Estimated by a model fitted to DFT

Formula & Method & Remark & Work of separation [J/m²] \\
\hline
C2/m TaSb2(20-1)/P6_3/mmc Tm(10-10) interface & ML-r²SCAN+rVV10 & - & 2.6 \\
P4/mmm CoPt(101)/R-3m NaErS2(10-11) interface & ML-r²SCAN+rVV10 & this method failed a lab check: work of separation & 1.3 \\
Fm-3m PbTe(100)/P-3m1 MgCl2(0001) interface & ML-r²SCAN+rVV10 & - & 0.2 \\
P-3m1 Ni2In3(10-10) on R-3m PdCoO2(0001) & ML-r²SCAN+rVV10 & - & 3.7 \\
Fm-3m PaN(111)/P-1 In4Sn3O12(01-1) interface & ML-r²SCAN+rVV10 & this method failed a lab check: work of separation & 6.8 \\
Fm-3m LaS(100)/Pm-3m YB6(111) interface & ML-r²SCAN+rVV10 & - & 1.1 \\
Cmcm Fe3Al2Si4(021)/Im-3m Mo(100) interface & ML-r²SCAN+rVV10 & - & 4.5 \\
Fm-3m Ni(110) on P21/m PbTi3O7(100) & ML-r²SCAN+rVV10 & this method failed a lab check: work of separation & 1.2 \\
P6_3/mmc Co(10-10)/P6/mmm SrPd5(10-10) interface & ML-r²SCAN+rVV10 & - & 3 \\
I4_1md NbAs(103)/R-3m RbNdSe2(0001) interface & ML-r²SCAN+rVV10 & this method failed a lab check: work of separation & 0.4 \\
P213 RhSi(100) on F-43m LiZnN(100) & ML-r²SCAN+rVV10 & this method failed a lab check: work of separation & 1.8 \\
Cd(0001) coating on Ti2N(101) & ML-r²SCAN+rVV10 & this method has passed no lab check, and failed one on pairs that react & 2.1 \\
Fm-3m RbCl(100) on P-3m1 SnS2(0001) & ML-r²SCAN+rVV10 & - & 0.2 \\